Estimates, from a fitted model

ML-estimated highest phonon frequency [wavenumbers]
Cs0.45Ba0.55Fe2Se3, 297
Ca4OF6, 451
LuAsS, 282
AsCr(YO₃)₂ (#148), 745
NaLiH₄N₂, 3073
Li₄SO₅, 1186
Li2CdSn, 296
As2CrLa2O17P3, 1164
BaMg2C2O6F2, 1536
LuZnGe (#191), 237
Ba₃BN₃, 1690
TbV₀.₉₉Nb₀.₀₁Se₂O₈, 932
Ca₂GeTe₂Se₂, 297
Cs₂CdSe₂, 179
Ca₂ZnWO₆, 833
Al0.65Ga0.35N, 776
Ba2F5Ge2O8Y3 (Pba2), 808
N₃IC₄H₂OF₆, 2832
Nd₄GdAl₃O₁₂, 752
H₂₂Ru₂₆O₃ (#2), 1015
Ni₀.₇Cu₀.₃P₄O₁₁, 1368
MgSr₃V₂O₉, 845
Cu₂Mn₃YbO₈, 636
AsTeCl₉, 441
MnCN₂ (manganese carbodiimide), 1998
K₂ZnC₂, 1626
Rb₂HgBr₄ (#123), 189
Sc₂Cr₂RhC₃, 770
Sb(CrSe₂)₂, 279
Sr₆V₄SiTeSe₁₃, 424
TbHo₃S₆ (#11), 345
AlSbFe₂O₆, 768